Estimates, from a fitted model

For each compound: ML-estimated specific electrical resistance [μΩ·cm]; ML-estimated Debye θ [kelvin]; ML-estimated Young's modulus [GPa]
orthorhombic VSiW (Pnma) | 92, 482, 341
Pmmn RbSn3Au3 | 44.6, 159, 51
NiMn₂As₂ | 185, 287, 106
Tb2MgSi2 | 58, 390, 147
V₂Mn | 39.2, 495, 197
GdB₂CRh₂ | 70, 383, 185
Co₀.₅W₀.₅C₁.₀₀₇ | 50, 533, 404
Al₃MgCe | 54, 371, 110
IrZn₃Sc₂ | 32.5, 332, 156
Sn2CS | 74, 222, 64
SnCo₂Sm | 78, 306, 131
Ca₁₀BAl₃ | 84, 311, 43.7
P63/mmc LaCuBi | 117, 228, 91
rhombohedral SbP (R3m) | 77, 265, 74
Ti4VS8 | 424, 417, 111
CaZnSn₀.₉₇Si₀.₀₃ | 56, 302, 83